# Properties predicted by machine learning for materials that may not exist (not calculations)

crystal; space group; system; method; VBM depth below vacuum [eV]
Rb2ZrO3; Cmcm; (100) surface; ML-r2SCAN+rVV10; 3.61